Machine-learning estimates (not simulated directly):

ML-r2SCAN+rVV10 run on Sr5Sb4S (I4/mmm, #139) finished: interband ε2 (2 eV) = 2.27
ML-DFT (r2SCAN) run on TiNbNi (P2_1/m, #11) finished: interband ε2 (2 eV) = 27.8